Estimates for ideal, clean interfaces

Within estimated r2SCAN+rVV10, the hexagonal Y₅Ge₃(10-10)/orthorhombic IrSi(101) interface is found to have an ideal work of separation of 3.43 J/m^2. Within estimated r2SCAN+rVV10, Cmcm TiSi2(021) on R-3m Ca2AsI(0001) (remark: this method failed a lab check: work of separation) is found to have an ideal work of separation of 0.26 J/m^2. Within estimated r2SCAN+rVV10, Fm-3m YSe(100) on Fm-3m TaC(100) is found to have an ideal work of separation of 1.29 J/m^2. Within estimated r2SCAN+rVV10, R-3m Bi3Se4(0001) on Pnma NdRhO3(011) (remark: this method failed a lab check: work of separation) is found to have an ideal work of separation of 1.25 J/m^2. Within estimated r2SCAN+rVV10, the orthorhombic ThS₂(100)/β-KBiS₂(10-14) interface is found to have an ideal work of separation of 0.41 J/m^2. the monoclinic Nb₂O₅(100)/SnSe(111) [Cmcm] interface was studied in estimated r2SCAN+rVV10, where its ideal work of separation equals 0.57 J/m^2. P-3m1 MgI2(0001) on F-43m BAs(110) was studied in estimated r2SCAN+rVV10, where its ideal work of separation equals 0.21 J/m^2. Within estimated r2SCAN+rVV10, the cubic ThN(100)/tetragonal YB₄(001) interface is found to have an ideal work of separation of 4.62 J/m^2. Within estimated r2SCAN+rVV10, the orthorhombic Pd₇Se₄(010)/rhombohedral RbTmS₂(0001) interface (remark: this method failed a lab check: work of separation) is found to have an ideal work of separation of 0.44 J/m^2. Within estimated r2SCAN+rVV10, the orthorhombic Sr₃Sn₂O₇(100)/rhombohedral LaCuO₂(01-12) interface is found to have an ideal work of separation of 0.89 J/m^2. TiAl(101)/RuB₂(110) was studied in estimated r2SCAN+rVV10 (remark: this method has passed no lab check, and failed one on pairs that react), where its ideal work of separation equals 4.3 J/m^2. Within estimated r2SCAN+rVV10, the orthorhombic SrSn(010)/C15 NdMg₂(111) interface is found to have an ideal work of separation of 1 J/m^2. Fm-3m Au(110) on Pnma PtSi(100) was studied in estimated r2SCAN+rVV10, where its ideal work of separation equals 2.58 J/m^2. the antifluorite Ir₂P(111)/trigonal Mg₄Ta₂O₉(0001) interface was studied in estimated r2SCAN+rVV10 (remark: this method failed a lab check: work of separation), where its ideal work of separation equals 0.78 J/m^2. P21/m HfTe3(001) on R-3m Y2C(10-14) was studied in estimated r2SCAN+rVV10, where its ideal work of separation equals 1.84 J/m^2. the tetragonal V₅Si₃(100)/rhombohedral KLuS₂(0001) interface was studied in estimated r2SCAN+rVV10 (remark: this method failed a lab check: work of separation), where its ideal work of separation equals 0.49 J/m^2. Pm-3m YbIn(110) on R-3c NdAlO3(0001) was studied in estimated r2SCAN+rVV10 (remark: this method failed a lab check: work of separation), where its ideal work of separation equals 1.5 J/m^2. Within estimated r2SCAN+rVV10, the fcc Au(110)/cubic Co₂MnGa(110) interface is found to have an ideal work of separation of 3.08 J/m^2. Within estimated r2SCAN+rVV10, the hexagonal WN(0001)/bcc W(111) interface is found to have an ideal work of separation of 6.52 J/m^2. Within estimated r2SCAN+rVV10, P4132 Nb3Al2C(110) on Fm-3m Rh(111) is found to have an ideal work of separation of 4.97 J/m^2. the tetragonal Cs₂HgO₂(001)/cubic PbTiO₃(100) interface was studied in estimated r2SCAN+rVV10, where its ideal work of separation equals 0.36 J/m^2. Within estimated r2SCAN+rVV10, P63/mmc Tm(0001) on P-3m1 MgI2(0001) (remark: this method failed a lab check: work of separation) is found to have an ideal work of separation of 0.55 J/m^2. Within estimated r2SCAN+rVV10, the AuCu3-type TmIn₃(110)/cubic LaSb(100) interface is found to have an ideal work of separation of 1.22 J/m^2. Within estimated r2SCAN+rVV10, the cubic NbC(100)/monoclinic Ag₂SiS₃(001) interface (remark: this method failed a lab check: work of separation) is found to have an ideal work of separation of 0.92 J/m^2.